Estimated by a model fitted to DFT

formula, method, remark, result
C2/m TiO(201) on P-4m2 InGaSb2(100) [zincblende (110)], ML-estimated r2SCAN+rVV10, this method failed a lab check: work of separation, work per unit area to separate the interface into two free surfaces 1.58 J m⁻²
I4/m Ba2CaWO6(112) on R-3m KErS2(10-14), ML-estimated r2SCAN+rVV10, -, work per unit area to separate the interface into two free surfaces 0.81 J m⁻²
TiAl(101)/YTaO4(−111) (M′-fergusonite type), ML-estimated r2SCAN+rVV10, this method failed a lab check: a work of adhesion's change between two substrates, reversible work per unit area to separate the interface into two free surfaces 1.52 J m⁻²
TiSi2(010) (Fddd) on tetragonal ZrO2(001), ML-estimated r2SCAN+rVV10, this method failed a lab check: work of separation, work per unit area to separate the interface into two free surfaces 1.45 J m⁻²
Ga(111) on Mn5Ge3(10-10), ML-estimated r2SCAN+rVV10, -, work per unit area to separate the interface into two free surfaces 1.99 J m⁻²
NiAs(10-10) on Ta3Al2C(100), ML-estimated r2SCAN+rVV10, -, work per unit area to separate the interface into two free surfaces 2.85 J m⁻²
Zr5Al3C(10-10) on hexagonal CuAlO2(10-10), ML-estimated r2SCAN+rVV10, this method failed a lab check: work of separation, work per unit area to separate the interface into two free surfaces 1.65 J m⁻²
TbZn(100) on HfN(100), ML-estimated r2SCAN+rVV10, -, work per unit area to separate the interface into two free surfaces 2.47 J m⁻²
P63/mmc CuScO2(11-20) on P4/nmm PrOBr(001), ML-estimated r2SCAN+rVV10, -, work per unit area to separate the interface into two free surfaces 0.39 J m⁻²
Bi(0001)/TiO2(100) (rutile structure), ML-estimated r2SCAN+rVV10, this method failed a lab check: a work of adhesion's change between two substrates, reversible work per unit area to separate the interface into two free surfaces 0.3 J m⁻²
hexagonal Co(0001) on MgF2(101), ML-estimated r2SCAN+rVV10, this method failed a lab check: work of separation, work per unit area to separate the interface into two free surfaces 0.53 J m⁻²
Pnma SrGd2O4(001) on F-43m NdPdBi(110), ML-estimated r2SCAN+rVV10, -, work per unit area to separate the interface into two free surfaces 1.17 J m⁻²
CrB(010) on SrSe(100), ML-estimated r2SCAN+rVV10, this method failed a lab check: work of separation, work per unit area to separate the interface into two free surfaces 1.36 J m⁻²
NbPd3(001) on RuAl(100), ML-estimated r2SCAN+rVV10, -, work per unit area to separate the interface into two free surfaces 6.09 J m⁻²
PtGe(001) on RuS2(100), ML-estimated r2SCAN+rVV10, this method failed a lab check: work of separation, work per unit area to separate the interface into two free surfaces 1.62 J m⁻²
Cu2O(110) on B6As(10-11), ML-estimated r2SCAN+rVV10, -, work per unit area to separate the interface into two free surfaces 1.8 J m⁻²
SrRuO3(010) on CaMg2Bi2(0001), ML-estimated r2SCAN+rVV10, this method failed a lab check: work of separation, work per unit area to separate the interface into two free surfaces 2.54 J m⁻²
Sc2C(0001) on cubic GaN(110), ML-estimated r2SCAN+rVV10, this method failed a lab check: work of separation, work per unit area to separate the interface into two free surfaces 3.07 J m⁻²
HfRu(100) on InGaP2(112) [zincblende (110)], ML-estimated r2SCAN+rVV10, this method failed a lab check: work of separation, work per unit area to separate the interface into two free surfaces 3.54 J m⁻²
Pm-3m LaZn(111) on Im-3m Mo(110), ML-estimated r2SCAN+rVV10, -, work per unit area to separate the interface into two free surfaces 3.05 J m⁻²
ZrTe(10-11) on Rb2S3(100), ML-estimated r2SCAN+rVV10, this method failed a lab check: work of separation, work per unit area to separate the interface into two free surfaces 2.14 J m⁻²
TiIr3(100) on Ti6Ge5(010), ML-estimated r2SCAN+rVV10, -, work per unit area to separate the interface into two free surfaces 4.67 J m⁻²
Y2BiO2(101) on RuAl(111), ML-estimated r2SCAN+rVV10, -, work per unit area to separate the interface into two free surfaces 2.44 J m⁻²
Au(111) on TaB(111) (CrB structure), ML-estimated r2SCAN+rVV10, "this method has passed no lab check, and failed one on pairs that react", reversible work per unit area to separate the interface into two free surfaces 2.87 J m⁻²
WC(10-10) on Gd2BiO2(103), ML-estimated r2SCAN+rVV10, -, work per unit area to separate the interface into two free surfaces 1.87 J m⁻²
P42/mnm MgF2(101) on R-3m Sr3P2O8(0001), ML-estimated r2SCAN+rVV10, -, work per unit area to separate the interface into two free surfaces 0.63 J m⁻²
Nb5Si3(100) on TbZn(100), ML-estimated r2SCAN+rVV10, -, work per unit area to separate the interface into two free surfaces 3.37 J m⁻²
ScGe2(021) on ZrSi2(010), ML-estimated r2SCAN+rVV10, -, work per unit area to separate the interface into two free surfaces 2.87 J m⁻²
SrGa4(101) on ZnAl2Se4(100), ML-estimated r2SCAN+rVV10, this method failed a lab check: work of separation, work per unit area to separate the interface into two free surfaces 0.68 J m⁻²
Pnma Sb2Se3(100) on Fm-3m KH(110), ML-estimated r2SCAN+rVV10, -, work per unit area to separate the interface into two free surfaces 0.52 J m⁻²
Fm-3m Ir(110) on R-3m NaHoS2(10-14), ML-estimated r2SCAN+rVV10, this method failed a lab check: work of separation, work per unit area to separate the interface into two free surfaces 2.12 J m⁻²
YZn(111) on SiO2(101) (I-42d), ML-estimated r2SCAN+rVV10, this method failed a lab check: work of separation, work per unit area to separate the interface into two free surfaces 2.88 J m⁻²